Machine-learning estimates, not calculations

NaLuS2(10-14) [R-3m] covered by ZrSe3(001) [P2_1/m] was studied in surrogate r2SCAN+rVV10, where its work of separation equals 0.42 J/m².
Cu6Sn5(110) [C2/c] covered by Ru(10-11) [P6_3/mmc] was studied in surrogate r2SCAN+rVV10, where its work of separation equals 3.39 J/m².
Within surrogate r2SCAN+rVV10, Tc(10-10) [P6_3/mmc] covered by RuAl(100) [Pm-3m] is found to have a work of separation of 5.29 J/m².
PtGe2(010) [Pnnm] covered by Zr2InN(0001) [P6_3/mmc] was studied in surrogate r2SCAN+rVV10, where its work of separation equals 3.63 J/m².
Within surrogate r2SCAN+rVV10, MgF2(100) [P4_2/mnm] covered by C(111) [Fd-3m] is found to have a work of separation of 1.14 J/m².
Within surrogate r2SCAN+rVV10, TlAsS2(001) [P2_1/c] covered by ZrTe3(10-1) [P2_1/m] (remark: this method failed a lab check: work of separation) is found to have a work of separation of 0.33 J/m².
Within surrogate r2SCAN+rVV10, Fe4N(111) [Pm-3m] covered by Cu(100) [Fm-3m] is found to have a work of separation of 3.47 J/m².
Co(10-11) [P6_3/mmc] covered by Ga(100) [Cmce] was studied in surrogate r2SCAN+rVV10, where its work of separation equals 3.48 J/m².
ZnF2(101) [P4_2/mnm] covered by BaAg5(10-10) [P6/mmm] was studied in surrogate r2SCAN+rVV10 (remark: this method failed a lab check: work of separation), where its work of separation equals 1.27 J/m².
Within surrogate r2SCAN+rVV10, HfO2(001) [P4_2/nmc] covered by LaZn(100) [Pm-3m] (remark: this method failed a lab check: work of separation) is found to have a work of separation of 2.34 J/m².
Ba3SiO5(110) [I4/mcm] covered by HfSe3(001) [P2_1/m] was studied in surrogate r2SCAN+rVV10, where its work of separation equals 0.44 J/m².
Within surrogate r2SCAN+rVV10, Cr(110) bonded to MoSi2(101) (remark: this method has passed no lab check, and failed one on pairs that react) is found to have a work of separation of 4.1 J/m².